* FeCoO2Cl2 (Pmm2): ML-r2SCAN+U+rVV10 magnetization 0.00 T
* Zn2Ga4Ge2Ru (R3): ML-r2SCAN Pugh's ratio B/G 2.4